Estimated by a model fitted to DFT

At the ML-r2SCAN meta-GGA level, V_C-mediated As_C diffusion in 3C-carborundum (-1 charge state) shows a migration barrier of 4.37 eV.
According to ML-estimated HSE06 hybrid DFT, a nearest-neighbor Na_Hf–N_O pair in monoclinic hafnium(IV) oxide (P21/c) has a binding energy (positive if they attract) (N_O(+4) + Na_Hf(-1) → N_O–Na_Hf(+3)) of 3.33 eV.
At the ML-predicted r2SCAN meta-GGA level, As interstitial migration in θ-aluminum(III) oxide (neutral) shows a migration barrier of 0.23 eV.
At the ML-HSE06 hybrid DFT level, a nearest-neighbor K_i–C_i pair in wurtzite gallium mononitride shows a binding energy (positive if they attract) (between neutral defects) of 1.33 eV.